Approximate values from a learned model for real and hypothetical materials (not calculations).

CeY3Nb5N10 [Pmn21], neutral N vacancy, N-rich | ML-r²SCAN+rVV10 | defect formation enthalpy ΔHf 2.78 eV
Zr₂SbO₂ [I4/mmm, No. 139], V(Zr)⁰, Zr-rich chemical potentials | ML-r²SCAN+U | defect formation enthalpy ΔHf 2.28 eV
SeV₂S₄ [C2/m, No. 12], v(Se)⁰, Se-rich chemical potentials | ML-DFT-r2SCAN | defect formation enthalpy ΔHf 0.59 eV
Sc₄Ti₁₄Si₈Ge₇ [P3̄m1, No. 164], V(Ti)⁰, Ti-rich chemical potentials | ML-DFT-r2SCAN | defect formation enthalpy ΔHf 1.82 eV
K4V6In2O19 [P1], neutral V vacancy, V-rich | ML-DFT-r2SCAN | defect formation enthalpy ΔHf 6.57 eV
Cd₂ScNbO₆ [P2₁/c, No. 14], V(O)⁰, O-rich chemical potentials | ML-DFT-r2SCAN | defect formation enthalpy ΔHf 4.86 eV
AcPtSn [F-43m], neutral Pt vacancy, Pt-rich | ML-DFT-r2SCAN | defect formation enthalpy ΔHf 1.66 eV
MoCP [Pnma, No. 62], V(P)⁰, P-rich chemical potentials | ML-DFT-r2SCAN | defect formation enthalpy ΔHf 2.23 eV
Cu5Fe4O [Immm], neutral Fe vacancy, Fe-rich | ML-DFT-r2SCAN | defect formation enthalpy ΔHf 0.78 eV
Nd₃B₂N₅ [P2₁/c, No. 14], V(Nd)⁰, Nd-rich chemical potentials | ML-DFT-r2SCAN | defect formation enthalpy ΔHf 7.82 eV
PdHfS₂ [P3m1, No. 156], V(S)⁰, S-rich chemical potentials | ML-r²SCAN+rVV10 | defect formation enthalpy ΔHf 2.54 eV
Bi₂SeS₂ [R3m, No. 160], V(S)⁰, S-rich chemical potentials | ML-DFT-r2SCAN | defect formation enthalpy ΔHf 1.80 eV